ML estimates for known or invented materials (not calculations)

## AgYF4 in I4_1/a, temp. 300 K
ML-DFT (r2SCAN) results
lattice thermal diffusivity: 0.7 mm²/s

## lithium molybdate in C2/c, temp. 300 K
ML-DFT (r2SCAN) results
lattice thermal diffusivity: 1.2 mm²/s

## silver indium selenide in P-4m2, temp. 300 K
ML-r2SCAN+rVV10 results
lattice thermal diffusivity: 0.6 mm²/s

## Cs3AlGe2O7 in C2/c, temp. 300 K
ML-DFT (r2SCAN) results
lattice thermal diffusivity: 0.6 mm²/s